chalcopyrite MgGeAs₂(001)/cubic ZnS(110) interface by ML-r²SCAN+rVV10 with HSE06 band edges => valence offset (film less substrate) 1.4 eV
orthorhombic ZrGeTe₄(010)/cubic BP(110) interface by ML-r²SCAN+rVV10 with HSE06 band edges => valence offset (film less substrate) 0.6 eV
monoclinic MgWO₄(010)/orthorhombic Ca₃VN₃(100) interface by ML-r²SCAN+rVV10 with HSE06 band edges => valence offset (film less substrate) -3.9 eV
Fm-3m KI(100) on Pa-3 MgSe2(110) by ML-r²SCAN+rVV10 with HSE06 band edges => valence offset (film less substrate) -1.1 eV